Output of a DFT surrogate for real and hypothetical materials (not calculations):

We ran ML-r2SCAN on Mo3NiSe4 (R3) and found that its crystal binding energy relative to isolated atoms is 4.44 eV atom⁻¹.
When Ag3CrGe2 (Imma) is calculated with ML-r2SCAN, the crystal binding energy relative to isolated atoms is 3.17 eV atom⁻¹.
When Y2Ni4IrAs3 (P-4m2) is calculated with ML-r2SCAN, the crystal binding energy relative to isolated atoms is 5.00 eV atom⁻¹.
When BaWSi2O8 (Cmcm) is calculated with ML-r2SCAN, the crystal binding energy relative to isolated atoms is 6.40 eV atom⁻¹.
When NaSrHfZrF11 (C2) is calculated with ML-r2SCAN, the crystal binding energy relative to isolated atoms is 5.64 eV atom⁻¹.
We ran ML-r2SCAN on CaTaVO6 (P-31c) and found that its crystal binding energy relative to isolated atoms is 6.47 eV atom⁻¹.
We ran ML-r2SCAN on Sr4V4Te11 (P-1) and found that its crystal binding energy relative to isolated atoms is 3.76 eV atom⁻¹.
When LuCuSeS (P3m1) is calculated with ML-r2SCAN, the crystal binding energy relative to isolated atoms is 4.91 eV atom⁻¹.
We ran ML-r2SCAN on Cs3KCd2F9 (P-3m1) and found that its crystal binding energy relative to isolated atoms is 3.48 eV atom⁻¹.
When CaYLiTe2Se (Cmcm) is calculated with ML-r2SCAN+rVV10, the crystal binding energy relative to isolated atoms is 4.40 eV atom⁻¹.
When GaNbF8 (Cmcm) is calculated with ML-r2SCAN+rVV10, the crystal binding energy relative to isolated atoms is 4.87 eV atom⁻¹.
When Ca2MgAl2B8MoIr2 (Amm2) is calculated with ML-r2SCAN, the crystal binding energy relative to isolated atoms is 5.66 eV atom⁻¹.
We ran ML-r2SCAN+rVV10 on C6H8Ba2O4 (P-1) and found that its crystal binding energy relative to isolated atoms is 5.01 eV atom⁻¹.
We ran ML-r2SCAN on LaAuTi2O6 (C2221) and found that its crystal binding energy relative to isolated atoms is 6.33 eV atom⁻¹.
We ran ML-r2SCAN on Zr15WN17Br15 (P4mm) and found that its crystal binding energy relative to isolated atoms is 5.82 eV atom⁻¹.
When MgSi4La4 (P1) is calculated with ML-r2SCAN+rVV10, the crystal binding energy relative to isolated atoms is 4.97 eV atom⁻¹.